Estimates from a network trained on simulations for real and hypothetical materials

compound; symmetry; theory; density of states at the Fermi level [per eV per atom]
Mg14ScTi; Amm2; ML-DFT (r2SCAN); 0.488
tetragonal SrMnAs2; P4/nmm, no. 129; ML-DFT (r2SCAN); 0.150
tetragonal TeRhIrIn; I-4m2, no. 119; ML-DFT (r2SCAN); 0.323
Sr2Ga2Sc3; Cmcm; ML-DFT (r2SCAN); 0.608
Co2CS; R-3m; ML-DFT (r2SCAN); 0.370
orthorhombic Sr2Zn3Ga; Fmmm, no. 69; ML-DFT (r2SCAN); 0.664
SrCaTaZnO6; P2/c; ML-DFT (r2SCAN); 0.344
trigonal Pt3Cu2Ag; P-3m1, no. 164; ML-DFT (r2SCAN); 0.413
tetragonal YScCdP2Au4; I4mm, no. 107; ML-DFT (r2SCAN); 0.254
tetragonal Ca8Mg6Al4Zn4Au3; P-4m2, no. 115; ML-DFT (r2SCAN); 0.509
hexagonal PrTh2Zn15Pd3Au; P6/m, no. 175; ML-DFT (r2SCAN); 0.437
orthorhombic Mg3ScSn2; Cmmm, no. 65; ML-DFT (r2SCAN); 0.424
V12IrGa3; Pmmm; ML-DFT (r2SCAN); 1.07
Nb2RhC; R-3m; ML-DFT (r2SCAN); 0.662
LaCuGe; P63/mmc; ML-DFT (r2SCAN); 0.202
trigonal Mo5CrGe2; P3m1, no. 156; ML-DFT (r2SCAN); 0.486
monoclinic Y7Ge; P21/c, no. 14; ML-DFT (r2SCAN); 0.72
rhombohedral BaTi6Ni9P14; R3, no. 146; ML-DFT (r2SCAN); 0.369
La5AgZn2; Ibam; ML-DFT (r2SCAN); 1.04
rhombohedral BaPtCuGa; R3m, no. 160; ML-DFT (r2SCAN); 0.534
ZrTa2In7Ge3C3; C2/c; ML-DFT (r2SCAN); 0.270
Ag4Mg3Rh2; P2/m; ML-DFT (r2SCAN); 0.342
Ru2SiB2; I4/mmm; ML-DFT (r2SCAN); 0.124
Ba12Pt5P; C2/m; ML-r2SCAN+rVV10; 0.554
orthorhombic Ti5N6; Cmmm, no. 65; ML-DFT (r2SCAN); 0.283
monoclinic LaPdZn11; C2/m, no. 12; ML-DFT (r2SCAN); 0.336
cubic La6Au23Se; Fm-3m, no. 225; ML-DFT (r2SCAN); 0.418
tetragonal Sc3Cu; P4/mmm, no. 123; ML-DFT (r2SCAN); 0.82
monoclinic Cu2MnSeS2; Cc, no. 9; ML-DFT (r2SCAN); 0.475
TaNbZn2Al2; Amm2; ML-DFT (r2SCAN); 0.247
Ni2PtGe; P4/mmm; ML-DFT (r2SCAN); 0.416
rhombohedral Ba3Li2Mg12Zn4; R3m, no. 160; ML-DFT (r2SCAN); 0.541